Ba4Ir3PtO12 [P-1], evaluated at temperature T = 300 K by ML-DFT (r2SCAN) → heat capacity weighted anharmonic linewidth percent of frequency 2.46
InBrCl4 [C2/c], at 300 K by ML-r2SCAN+rVV10 → heat capacity weighted anharmonic linewidth percent of frequency 6.15
ScPdSb [F-43m], evaluated at temperature T = 300 K by ML-DFT (r2SCAN) → heat capacity weighted anharmonic linewidth percent of frequency 0.59
Mg2InPN4 [I-4], evaluated at temperature T = 300 K by ML-DFT (r2SCAN) → heat capacity weighted anharmonic linewidth percent of frequency 0.71
NiVO3 [P-1], evaluated at temperature T = 300 K by ML-r2SCAN+U → heat capacity weighted anharmonic linewidth percent of frequency 1.63
BeSiN2 [Pna21], evaluated at temperature T = 300 K by ML-DFT (r2SCAN) → heat capacity weighted anharmonic linewidth percent of frequency 0.13
MnAs2Te2Se2 [C2/m], evaluated at temperature T = 300 K by ML-DFT (r2SCAN) → heat capacity weighted anharmonic linewidth percent of frequency 3.50
BeS [P63mc], at 300 K by ML-DFT (r2SCAN) → heat capacity weighted anharmonic linewidth percent of frequency 0.26
MnSn2O6 [R-3c], evaluated at temperature T = 300 K by ML-r2SCAN+rVV10 → heat capacity weighted anharmonic linewidth percent of frequency 0.80
NaSrBi [P-62m], evaluated at temperature T = 300 K by ML-r2SCAN+rVV10 → heat capacity weighted anharmonic linewidth percent of frequency 1.48
Y4ScSbO10 [P42/mnm], evaluated at temperature T = 300 K by ML-DFT (r2SCAN) → heat capacity weighted anharmonic linewidth percent of frequency 3.14
Gd4Y2Se3O6 [P-3m1], at 300 K by ML-DFT (r2SCAN) → heat capacity weighted anharmonic linewidth percent of frequency 1.51
Sr7U14TcAs18 [C2/c], evaluated at temperature T = 300 K by ML-r2SCAN+rVV10 → heat capacity weighted anharmonic linewidth percent of frequency 0.85
francisite-type BiCu3O2(SeO3)2Br, evaluated at temperature T = 300 K by ML-r2SCAN+rVV10 → heat capacity weighted anharmonic linewidth percent of frequency 3.72
Bi2Mg8O11 [P42/nmc], evaluated at temperature T = 300 K by ML-r2SCAN+U+rVV10 → heat capacity weighted anharmonic linewidth percent of frequency 2.14
LaCrSeO6 [P-31c], evaluated at temperature T = 300 K by ML-r2SCAN+U → heat capacity weighted anharmonic linewidth percent of frequency 1.08